crystal  space group  system  functional  γ_surf [J m⁻²]
CuHgSe2  P21/c  (10-1) surface  ML-r2SCAN  0.24
(20-1) K5InMo4O16 surface  C2/c  -  ML-r2SCAN  0.32
(001) CsCuS surface  I4/mmm  -  ML-r2SCAN  0.14
Sc6C5  C2/m  (10-1) surface  ML-r2SCAN  1.33
(100) Sr3In4Ga2Zn6 surface  C2/c  -  ML-r2SCAN  0.75
(40-1) Ca3Al2As4 surface  C2/c  -  ML-r²SCAN+rVV10  0.80
(301) FrTeF5 surface  Pnma  -  ML-r²SCAN+rVV10  0.22
(111) HfGe2 surface  Fddd  -  ML-r2SCAN  1.29
(20-21) WAl12 surface  P3  -  ML-r2SCAN  1.23
SrCd2As2  P-3m1  (10-11) surface  ML-r2SCAN  0.47
Ni2CaO3  Cmc21  (021) surface  ML-r2SCAN  1.05
(010) Ho2MgCrSi2Rh6 surface  P1  -  ML-r2SCAN  1.83
(123) Ca3In11 surface  Immm  -  ML-r2SCAN  0.49
(001) ScBiV2O8 surface  I-4  -  ML-r2SCAN  0.63
(010) Lu2Ti2O7 surface  C2/m  -  ML-r2SCAN  1.27
Sn16O31Se  Fmm2  (010) surface  ML-r2SCAN  1.15